ML estimates (not calculations).

ML-DFT (r2SCAN) run on Ni52Pt15Au11P22 glass (at.%) (remark: a learned potential made the glass) finished: mass per unit volume = 11.65 g/cc
ML-r2SCAN+rVV10 run on VGe6H6Se2S9 (R-3m) finished: predicted band gap = 0.44 eV
ML-DFT (r2SCAN) run on MgAlNOF6 (C2/m), (001) surface finished: ionization potential = 7.85 eV
ML-r2SCAN+rVV10 run on Fr2IF (R-3m) finished: hole effective mass m_p* = 3.7 m_e
ML-r2SCAN+rVV10 run on amorphous Zn72Sn22Al6 oxide (remark: a learned potential made the glass) finished: Young's modulus = 106 GPa
ML-DFT (r2SCAN) run on C solute in Ru at 900 K finished: GB segregation free energy = -1.03 eV
ML-r2SCAN+rVV10 run on Ba4YSbP6 (No. 194), (21-30)-oriented surface finished: ionization potential = 2.73 eV
ML-DFT (r2SCAN) run on Ba3Pd2O6 (Imm2) finished: ε(0) = 16.6
ML-r2SCAN+rVV10 run on amorphous S54Nb31B15 oxide (remark: a learned potential made the glass) finished: Young's modulus = 50.0 GPa
ML-HSE06+SOC run on Si0.15625Ge0.84375/Si0.875Ge0.125 interface, coherently strained to (001)-oriented Si (remark: this method failed a lab check) finished: valence-band edge of the first layer above that of the second layer = 0.76 eV
ML-r2SCAN+rVV10 with HSE06 band edges run on CaTiO3(100) on top of SnWO4(010) finished: valence-band edge of the film above that of the substrate = -2.15 eV
ML-r2SCAN with HSE06 band edges run on ZnAlGaO4 (No. 160), Zn vacancy, defect formation energy minimized over growth conditions (remark: further charges may be stable) finished: formation energy for E_F in the middle of the band gap = 3.16 eV
ML-DFT (r2SCAN) run on Cu3Ga (Pmmn) finished: electrical resistivity at 300 K = 4.9 μΩ·cm
ML-r2SCAN+U and HSE06 run on MgCu2O3 (No. 71) finished: ε(0) = 11.9
ML-DFT (r2SCAN) run on Ba3V3Mo6O19 (Immm) finished: electrical resistivity at 300 K = 84 μΩ·cm
ML-DFT (r2SCAN) run on In2ZrRu (No. 71) finished: free-carrier plasma frequency = 3.90 eV
ML-r2SCAN+rVV10 with HSE06 band edges run on YSbSe3 (No. 11), Ti at the Sb position, defect formation energy minimized over growth conditions (remark: further charges may be stable) finished: formation energy for E_F in the middle of the band gap = 0.69 eV
ML-DFT (r2SCAN) run on a-Al2O3 with an AuSi3 overlayer, with 4.5 O/nm² at the interface (remark: a learned potential made the glass) finished: unrelaxed W_sep = 2.49 J/m²
ML-DFT (r2SCAN) run on MgZnS2 (No. 8) finished: CBM effective mass = 0.244 m_e
ML-DFT (r2SCAN) run on Ca2Cu2Ga3 (C2/m) finished: bulk elastic modulus = 64 GPa
ML-DFT (r2SCAN) run on BaCaMgV2O8 (No. 146) finished: predicted band gap = 4.02 eV
ML-DFT (r2SCAN) run on Rb3PuO4(OH)2·3H2O (No. 15) finished: bulk elastic modulus = 27.8 GPa
ML-DFT (r2SCAN) run on amorphous (ZrO2)0.623(SnO2)0.284(Nb2O5)0.093 (remark: a learned potential made the glass) finished: total dielectric constant (electronic + ionic) = 20.5
ML-DFT (r2SCAN) run on HgRh2S4 (No. 227) finished: CBM effective mass = 0.34 m_e
ML-r2SCAN+rVV10 with HSE06 band edges run on GeTe (No. 62), Ga at the Ge position (remark: further charges may be stable) finished: trap level E_t − E_v (+/0) = 0.07 eV
ML-r2SCAN+rVV10 run on Sr5CaBr12 (No. 164) finished: CBM effective mass = 0.44 m_e
ML-r2SCAN+rVV10 run on AgSbAs2 (I-42d) finished: formation energy = 0.11 eV per atom
ML-r2SCAN+rVV10 with HSE06 band edges run on Bi(0001) on Y2Si2O7(111) (thortveitite structure) finished: Schottky barrier height for electrons = 3.00 eV
ML-DFT (r2SCAN) run on Nb5Sn4Au6 (No. 86), (001)-oriented surface finished: WF = 4.64 eV
ML-r2SCAN+U run on PbSn(BO3)2 (R-3), neutral O vacancy, O-rich finished: defect formation energy = 5.27 eV
ML-r2SCAN+rVV10 run on Pnma TiSi(001) on Pm-3n W(110) (remark: this method failed a lab check) finished: work per unit area to separate the interface into two free surfaces = 4.63 J/m²
ML-hybrid DFT (HSE06) run on CsZnSb (No. 139), H interstitial (remark: further charges may be stable) finished: trap level E_t − E_v (+/0) = 0.36 eV